Estimated by a model fitted to DFT

crystal & functional & remark & work of separation (WoS) [J/m^2] \\
\hline
P4/nmm ZrSiS(001) on P2/c ScTaO4(010) & surrogate r2SCAN+rVV10 & this method failed a lab check: work of separation & 1.1 \\
cubic boron nitride (111)A/rhombohedral iridium trifluoride (0001) junction & surrogate r2SCAN+rVV10 & - & 3.4 \\